InAs/In0.25Ga0.75As on InAs(001); ML-HSE06+SOC (remark: this method failed a lab check); valence-band edge of the first layer above that of the second layer: -0.25 eV
ScTi2Ru3 (Cmmm); ML-DFT-r2SCAN; formation enthalpy: -0.76 eV atom⁻¹